Compound  Symmetry  Case  Theory  Remark  Result
La2MoO6  I41/acd  interstitial H, in the growth that favours it most  ML-r2SCAN with HSE06 band edges  further charges may be stable  ΔH_f (E_F = E_VBM + E_g/2) 0.35 eV
ScPd5Zn2  I4/mmm  (001) surface  ML-r²SCAN  -  specific surface energy 1.56 J/m^2
cubic Er2Ti2O7  Fd-3m, #227  -  ML-r2SCAN+U  4f levels left out  predicted VBM–CBM gap 3.36 eV
monoclinic Ru5Ti4P4  C2, #5  -  ML-r²SCAN  -  plasma energy 1.68 eV
triclinic Li6Zr6HI18  P1, #1  -  ML-r²SCAN  -  m_h 5.6 m_e
tetragonal MgTeRh6  P4/mmm, #123  -  ML-r²SCAN  -  bulk modulus B 204 GPa
ScCu on Si(110)  -  -  ML-r²SCAN  -  energy per unit interface area -0.55 J/m^2
cubic LiBr(110) grown on orthorhombic InOF(101)  -  -  ML-r2SCAN+rVV10 with HSE06 band edges  -  valence-band edge of LiBr above that of InOF 1.45 eV
monoclinic Sr2Pd3O8  C2/m, #12  -  ML-r2SCAN and HSE06  -  static dielectric constant ε_0 10.0
hexagonal Ti4C3P  P6_3/mmc, #194  -  ML-r²SCAN  -  modulus of rigidity 157 GPa
triclinic LaV3Ga3BiSO14  P-1, #2  lanthanum-on-bismuth antisite (La_Bi), growth conditions most conducive to defect formation  ML-r2SCAN with HSE06 band edges  further charges may be stable  ΔH_f (E_F = E_VBM + E_g/2) 0.18 eV
Fm-3m Pd(111) on C2/c GdNbO4(110)  -  -  ML-r2SCAN+rVV10  this method failed a lab check  separation work 1.16 J/m^2
cubic BaBiSb3  Fm-3m, #225  -  ML-r2SCAN+rVV10  -  predicted VBM–CBM gap 0.00 eV
orthorhombic CoTe2O5  Pnma, #62  -  ML-r2SCAN+U  -  m_h 4.8 m_e
(101)-oriented tetragonal K2Li6Ta2TiAg2Se12 surface  P-42m, #111  -  ML-RPBE  -  N adsorption energy (RPBE) 1.74 eV
(101)-oriented orthorhombic MgTeO4 surface  Pnma, #62  from the bulk band edges  ML-HSE06  -  ionization energy 8.67 eV
cubic Th(100) on a tetragonal Mg2NF(001) substrate  -  -  ML-r2SCAN+rVV10 with HSE06 band edges  this method failed a lab check  Φ_Bn 0.92 eV
Pd in Al at 500 K  -  -  ML-r²SCAN  -  ΔG_seg at grain boundaries -0.38 eV
YHfNbO6  P2/c  Nb and Hf on each other's sites, charge: 0  ML-r²SCAN  -  close anti-site pair energy 1.44 eV
tetragonal Ga2AsP(001) [zincblende (100)] grown on cubic KBr(100)  -  -  ML-r2SCAN+rVV10 with HSE06 band edges  -  valence-band edge of Ga2AsP above that of KBr 2.70 eV
a-SiO2/a-HfO2 heterostructure with a ternary oxide interlayer of 75 cation% Lu and 25 cation% P  -  -  ML-r²SCAN  a learned potential made the glass; this method failed a lab check; the HfO2 is largely crystalline  threshold-voltage change (ΔV_TH) -0.247 V
rhombohedral Sb  R-3m, #166  Ru at infinite dilution  ML-r2SCAN+rVV10  -  solution energy referenced to the solute's elemental chemical potential 1.32 eV
trigonal ScZn4Ge2  P-3m1, #164  -  ML-r²SCAN  -  modulus of rigidity 28.5 GPa
interface of Al0.6875In0.3125N with Ga0.6875Al0.3125Sb, pseudomorphic on GaN(0001)  -  -  ML-HSE06 + spin-orbit coupling  this method failed a lab check  valence-band edge of In0.3125Al0.6875N above that of Al0.3125Ga0.6875Sb -1.78 eV